Formula	Space group	Method	Result
Zn7Cu11PdRh	Pmn21, No. 31	ML-r2SCAN meta-GGA	ρ_0 × λ 12.2 ×10⁻¹⁶ Ω m²
ZnSb4	P41212, No. 92	ML-r²SCAN with spin–orbit coupling	coefficient α of the SOC-induced valence-band spin splitting 0.4596 eV Å
TiAu3Al2	P63/mmc, No. 194	ML-r2SCAN meta-GGA	unscreened plasma energy of the conduction electrons 3.12 eV
ordered SnTe0.25Se0.375S0.375	P21/m, No. 11	ML-r²SCAN+rVV10	vibrational free energy at 50 K 19.3 meV/atom
Ba2La4InSn	P-3m1	ML-r2SCAN meta-GGA	Poisson ratio 0.266
ZrIBr	Pnnm, No. 58	ML-r²SCAN shifted to the HSE06 gap	refractive index n in the crystallographic c direction at λ = 589 nm 2.87
ScZr2Ge2	Cmmm, No. 65	ML-r2SCAN meta-GGA	C11 219 GPa
Sr2TiO4	P21/c, No. 14	ML-r²SCAN with spin–orbit coupling	conduction-band spin-splitting constant α 0.0000 eV Å